Estimates from a network trained on simulations for possibly hypothetical materials (not calculations):

C3H10NI in P21/m, temperature: 300
functional: ML-r2SCAN meta-GGA
isotopically pure average lattice thermal conductivity at room temperature (r2SCAN, BTE): 1.11 W m-1 K-1